Approximate values from a learned model for known or invented materials

- La2Pt3AuGa4 (P-4m2): ML-r²SCAN ħω_p 4.35 eV
- Ga$_3$CuNiIr$_6$Pd$_4$ (#99): ML-r²SCAN ħω_p 3.90 eV
- CaHf$_4$Te$_5$ (#162): ML-r2SCAN+rVV10 ħω_p 2.46 eV
- Y$_5$Rh$_4$Pt (#123): ML-r2SCAN, from the Fermi surface mean plasma frequency 4.45 eV
- Zr$_6$Zn$_6$GaCuNi$_2$ (#44): ML-r²SCAN ħω_p 2.61 eV
- Pt$_2$InGa (#59): ML-r²SCAN ħω_p 6.49 eV
- Y$_3$Pd$_2$Zn$_4$ (#12): ML-r²SCAN ħω_p 4.24 eV
- La$_5$Zn$_4$Ga$_4$Si$_{11}$Pt$_3$ (#139): ML-r²SCAN ħω_p 3.41 eV
- CaMn$_3$In$_4$Ir$_6$Pt$_2$ (#62): ML-r²SCAN ħω_p 2.38 eV
- La$_2$AuAl$_3$ (#194): ML-r²SCAN ħω_p 3.28 eV
- Ba$_5$Au$_2$Ga (#140): ML-r²SCAN ħω_p 1.76 eV
- Ag$_3$Sn (#59): ML-r²SCAN unscreened plasma frequency ω$_p$ from the r²SCAN functional 6.54 eV
- Mg4SbAsIr16 (P1): ML-r²SCAN ħω_p 2.67 eV
- NaBi$_3$As$_6$W$_2$O$_4$ (#47): ML-r2SCAN+rVV10, from the Fermi surface mean plasma frequency 2.72 eV
- Zr2W3Al (Amm2): ML-r²SCAN ħω_p 3.25 eV
- HfMnAs (#189): ML-r²SCAN ħω_p 2.37 eV
- ZrTiNi4GeSb3 (Fm-3m): ML-r²SCAN ħω_p 2.76 eV
- Ni$_2$Pd$_5$Cu$_4$Au (#51): ML-r²SCAN ħω_p 4.46 eV
- CaAg$_5$In$_7$ (#44): ML-r²SCAN ħω_p 4.94 eV
- LiSmCu$_2$P$_2$ (#164): ML-r²SCAN ħω_p 1.86 eV
- Al$_3$Ni$_6$AgAu$_9$ (#15): ML-r²SCAN ħω_p 4.34 eV
- BaAuSn$_3$ (#63): ML-r²SCAN ħω_p 4.32 eV
- Rh$_4$CuZn$_3$ (#123): ML-r²SCAN ħω_p 6.00 eV
- Mg5AgCa (C2/c): ML-r²SCAN ħω_p 4.74 eV
- SrAuGa$_2$Sn (#127): ML-r²SCAN ħω_p 5.04 eV
- Sm$_2$AlP$_6$ (#12): ML-r²SCAN ħω_p 2.30 eV
- SiZn$_2$AlSn (#129): ML-r²SCAN ħω_p 6.95 eV
- Ta2CrFe3 (P4/mmm): ML-r²SCAN ħω_p 3.59 eV
- Ba$_2$Mg$_4$In$_7$Ag$_6$ (#74): ML-r²SCAN ħω_p 3.99 eV
- Ta$_{13}$GaN$_4$ (#63): ML-r²SCAN ħω_p 2.87 eV
- ScPtCu$_2$ (#59): ML-r²SCAN ħω_p 4.68 eV
- BaAl$_3$Sn (#44): ML-r²SCAN ħω_p 4.29 eV